Surrogate-model predictions

{"compound": "hexagonal BN", "system": "substitutional Cl on the N site paired with substitutional Mg on the B site", "method": "ML-predicted HSE06", "remark": "shallow levels aren't counted", "charge-state transition level (0/-) under the CBM [eV]": 0.7}
{"compound": "baddeleyite-type HfO2", "system": "substitutional Ag on the Hf site paired with substitutional Sr on the Hf site", "method": "estimated HSE06", "remark": "shallow levels aren't counted", "charge-state transition level (-/2-) under the CBM [eV]": 4.13}
{"compound": "α-Al2O3", "space_group": "R-3c, #167", "system": "substitutional Sb on the Al site paired with the vanadium interstitial", "method": "ML-predicted HSE06", "remark": "shallow levels aren't counted", "charge-state transition level (5+/4+) under the CBM [eV]": 6.67}
{"compound": "bixbyite In2O3", "space_group": "Ia-3, #206", "system": "H interstitial paired with the N interstitial", "method": "ML-predicted HSE06", "remark": "shallow levels aren't counted", "charge-state transition level (2+/0) under the CBM [eV]": 1.17}
{"compound": "GaN", "system": "substitutional Mn on the Ga site paired with substitutional Mn on the Ga site", "method": "ML-estimated HSE06", "remark": "shallow levels aren't counted", "charge-state transition level (2+/+) under the CBM [eV]": 2.73}
{"compound": "β-Ga2O3", "space_group": "C2/m, #12", "system": "substitutional Se on the O site paired with substitutional Sr on the Ga site", "method": "ML-predicted HSE06", "remark": "shallow levels aren't counted", "charge-state transition level (+/-) under the CBM [eV]": 2.14}
{"compound": "2H-MoS2", "space_group": "P63/mmc", "system": "Re on Mo's site next to Zn on Mo's site", "method": "ML-predicted HSE06", "remark": "shallow levels aren't counted", "charge-state transition level (0/-) under the CBM [eV]": 1.19}
{"compound": "cubic BAs", "system": "substitutional Br on the As site paired with substitutional Ge on the B site", "method": "ML-estimated HSE06", "remark": "shallow levels aren't counted", "donor ionization energy (+/0) [eV]": 0.12}
{"compound": "AlN", "system": "Al self-interstitial paired with the Co interstitial", "method": "ML-predicted HSE06", "remark": "shallow levels aren't counted", "charge-state transition level (2+/+) under the CBM [eV]": 1.65}
{"compound": "cubic Y2O3", "system": "substitutional Ge on the Y site paired with the Mn interstitial", "method": "ML-predicted HSE06", "remark": "shallow levels aren't counted", "charge-state transition level (2-/3-) under the CBM [eV]": 0.27}
{"compound": "MgO", "system": "substitutional F on the O site paired with substitutional Y on the Mg site", "method": "surrogate HSE06", "remark": "shallow levels aren't counted", "donor ionization energy (+/0) [eV]": 0.59}
{"compound": "hexagonal La2O3", "space_group": "P-3m1", "system": "C on O's site next to K on La's site", "method": "ML-predicted HSE06", "remark": "shallow levels aren't counted", "charge-state transition level (-/2-) under the CBM [eV]": 1.88}